Machine-learning estimates, not calculations

[surrogate r2SCAN+rVV10] film of cubic ZnS(110) on PrAlO3(11-20): work of separation per unit area = 1.21 J/m²
[surrogate r2SCAN+rVV10] film of NiAs(10-11) on AgScO2(11-20) (remark: this method failed a lab check: work of separation): work of separation per unit area = 0.94 J/m²